Learned estimates of DFT results (not calculations).

orthorhombic Th4HgZn3 (Imm2) by ML-r²SCAN -> formation energy -0.23 eV atom⁻¹
rhombohedral Ti2VMoB8 (R3m) by ML-r²SCAN -> formation energy -0.84 eV atom⁻¹
RaSr2P2 (Cc) by ML-r2SCAN+rVV10 -> formation energy -1.21 eV atom⁻¹
monoclinic La4IrSeS2 (P2/m) by ML-r2SCAN+rVV10 -> formation energy -1.96 eV atom⁻¹
Mn3Nb21AlB6 (I4) by ML-r²SCAN -> formation energy -0.28 eV atom⁻¹
monoclinic NaCoGeO4 (P2/m) by ML-r²SCAN -> formation energy -1.72 eV atom⁻¹
La2Y4Sn3O2 (I4/mmm) by ML-r²SCAN -> formation energy -1.77 eV atom⁻¹
monoclinic Ba14Mg14Al3Cu3 (Cm) by ML-r²SCAN -> formation energy -0.06 eV atom⁻¹
Hf2As3Se (P4mm) by ML-r²SCAN -> formation energy -0.95 eV atom⁻¹
orthorhombic CdZn2S3 (Cmc2_1) by ML-r2SCAN+rVV10 -> formation energy -0.90 eV atom⁻¹
GaSiNi (Fm-3m) by ML-r²SCAN -> formation energy -0.32 eV atom⁻¹
cubic Er2Sc12CuS9 (Pm-3m) by ML-r²SCAN -> formation energy -1.62 eV atom⁻¹
tetragonal CaRh4Ge6 (I-42m) by ML-r²SCAN -> formation energy -0.57 eV atom⁻¹
orthorhombic Cu3MoS3 (Pmma) by ML-r²SCAN -> formation energy -0.40 eV atom⁻¹
tetragonal GeZrBi4 (I422) by ML-r2SCAN+rVV10 -> formation energy -0.11 eV atom⁻¹
tetragonal CaMg2Ni2 (I4/mmm) by ML-r²SCAN -> formation energy -0.04 eV atom⁻¹